These calculated values have been blurred a little, so none is exact

compound  symmetry  system  method  result
monoclinic ZrO$_{2}$  P2$_{1}$/c, monoclinic  $\mathrm{V_{O}}$-mediated $\mathrm{F_{O}}$ diffusion, q = +1  approximate r2SCAN  2D migration barrier in the (1 0 0) plane 2.2 eV
zinc-blende GaAs  F$\bar{4}$3m, cubic  $\mathrm{V_{Ga}}$-mediated $\mathrm{Al_{Ga}}$ diffusion, q = -3  approximate r2SCAN  migration barrier in all three dimensions 1.81 eV
rock-salt MgO  Fm$\bar{3}$m, cubic  $\mathrm{H_{i}}$ diffusion, q = +1  approximate r2SCAN  migration barrier in all three dimensions 0.26 eV
wurtzite GaN  P6$_{3}$mc, hexagonal  $\mathrm{V_{Ga}}$-mediated $\mathrm{Al_{Ga}}$ diffusion, q = -3  approximate HSE06  2D migration barrier in the (0 0 1) plane 1.86 eV